Within ML-r2SCAN+rVV10, YScO4H2 (space group R-3m) (temperature: 300) is found to have an isotropic average of the lattice thermal conductivity tensor at room temperature without isotopic disorder (phonon Boltzmann equation, r2SCAN meta-GGA) of 8.6 W m⁻¹ K⁻¹.
Within ML-HSE, GaCsTe2 (space group C2/c) is found to have a predicted bandgap of 2.18 eV.
Zr5Sb4 (space group P63/mcm) was studied in ML-r²SCAN (remark: without LO-TO splitting), where its ω_max(Γ) equals 240 1/cm.
Interstitial Sb in AlSb (space group F-43m) was studied in ML-HSE (remark: further charges may be stable), where its ε(+/0) − Ev equals 0.62 eV.
BaYB6Ir10 (space group Ibam) was studied in ML-r²SCAN, where its Drude plasma frequency equals 3.16 eV.
Within ML-r2SCAN+rVV10, In2LiRbCl8 (space group R-3) is found to have a conduction-band effective mass of 0.61 m_e.
Within ML-r2SCAN+rVV10 with HSE06 band edges, the point defect Va_P in Ga4As3P (space group Pmm2) (in the growth that favours it most) (remark: further charges may be stable) is found to have a defect formation energy at mid-gap of 2.55 eV.
Within ML-r²SCAN, Ge4ON3 (space group Pm-3m) is found to have a B0 of 176 GPa.